Estimates for ideal, clean interfaces

{"formula": "WN(10-12) [P-6m2] on top of Hf(0001) [P63/mmc]", "xc": "estimated r²SCAN+rVV10", "work of separation W_sep [J/m²]": 5.44}
{"formula": "LiGa(110) [Fd-3m] on top of Ni2Ge(001) [Pnma]", "xc": "estimated r²SCAN+rVV10", "work of separation W_sep [J/m²]": 2.77}
{"formula": "TmAu(110) [Pm-3m] on top of Bi(0001) [R-3m]", "xc": "estimated r²SCAN+rVV10", "work of separation W_sep [J/m²]": 1.35}
{"formula": "Im-3m V(100) on Pm-3m ScPd3(111)", "xc": "estimated r²SCAN+rVV10", "work of separation W_sep [J/m²]": 3.6}
{"formula": "Pt2Si(100) [I4/mmm] on top of Al2O3(100) [C2/m]", "xc": "estimated r²SCAN+rVV10", "remark": "this method failed a lab check: work of separation", "work of separation W_sep [J/m²]": 0.47}
{"formula": "Ra(110) [Im-3m] on top of Al(100) [Fm-3m]", "xc": "estimated r²SCAN+rVV10", "work of separation W_sep [J/m²]": 1.25}
{"formula": "WC(11-20) [P-6m2] on top of NiAl(110) [Pm-3m]", "xc": "estimated r²SCAN+rVV10", "work of separation W_sep [J/m²]": 3.67}
{"formula": "Al(100) [Fm-3m] on top of Ca(110) [Fm-3m]", "xc": "estimated r²SCAN+rVV10", "work of separation W_sep [J/m²]": 1.45}
{"formula": "NiSb(10-10) [P63/mmc] on top of TlInS2(0001) [P63/mmc]", "xc": "estimated r²SCAN+rVV10", "remark": "this method failed a lab check: work of separation", "work of separation W_sep [J/m²]": 0.48}
{"formula": "Fm-3m TbTe(100) on Fm-3m NaI(100)", "xc": "estimated r²SCAN+rVV10", "remark": "this method failed a lab check: work of separation", "work of separation W_sep [J/m²]": 0.6}
{"formula": "ThN(100) [Fm-3m] on top of NdSe(100) [Fm-3m]", "xc": "estimated r²SCAN+rVV10", "work of separation W_sep [J/m²]": 1.19}
{"formula": "NiAl(110) on Sr-ended SrHfO3(010) (orthorhombic perovskite structure)", "xc": "estimated r²SCAN+rVV10", "remark": "this method failed a lab check: a work of adhesion's change between two substrates", "work of separation W_sep [J/m²]": 1.09}
{"formula": "P4/mmm FePt(101) on F-43m BP(100)", "xc": "estimated r²SCAN+rVV10", "remark": "this method failed a lab check: work of separation", "work of separation W_sep [J/m²]": 3.2}
{"formula": "CrB(021) [Cmcm] on top of TiSb2(110) [I4/mcm]", "xc": "estimated r²SCAN+rVV10", "work of separation W_sep [J/m²]": 3.6}
{"formula": "TaB2(0001) [P6/mmm] on top of GaN(11-20) [P63mc]", "xc": "estimated r²SCAN+rVV10", "remark": "this method failed a lab check: work of separation", "work of separation W_sep [J/m²]": 3.25}
{"formula": "P63/mmc Ti(0001) on Fm-3m Rh(111)", "xc": "estimated r²SCAN+rVV10", "work of separation W_sep [J/m²]": 6.28}
{"formula": "Ir(110) [Fm-3m] on top of Y2C(10-14) [R-3m]", "xc": "estimated r²SCAN+rVV10", "work of separation W_sep [J/m²]": 4.8}
{"formula": "Cu3Au(111) on a graphite-structured C(0001) substrate", "xc": "estimated r²SCAN+rVV10", "remark": "this method failed its lab check", "work of separation W_sep [J/m²]": 0.41}
{"formula": "SrHCl(001) [P4/nmm] on top of ZnP2(001) [P43212]", "xc": "estimated r²SCAN+rVV10", "work of separation W_sep [J/m²]": 0.19}
{"formula": "ScAl3(111) [Pm-3m] on top of K3P(0001) [P63/mmc]", "xc": "estimated r²SCAN+rVV10", "remark": "this method failed a lab check: work of separation", "work of separation W_sep [J/m²]": 0.7}
{"formula": "YbHg(110) [Pm-3m] on top of RbErS2(0001) [R-3m]", "xc": "estimated r²SCAN+rVV10", "remark": "this method failed a lab check: work of separation", "work of separation W_sep [J/m²]": 0.35}
{"formula": "YAg(100) [Pm-3m] on top of Bi2Se3(0001) [R-3m]", "xc": "estimated r²SCAN+rVV10", "remark": "this method failed a lab check: work of separation", "work of separation W_sep [J/m²]": 3.28}
{"formula": "ScAs(100) [Fm-3m] on top of LiBr(100) [Fm-3m]", "xc": "estimated r²SCAN+rVV10", "remark": "this method failed a lab check: work of separation", "work of separation W_sep [J/m²]": 0.8}
{"formula": "NiO(100) [Fm-3m] on top of ZnGa2O4(100) [Fd-3m]", "xc": "estimated r²SCAN+rVV10", "work of separation W_sep [J/m²]": 1.33}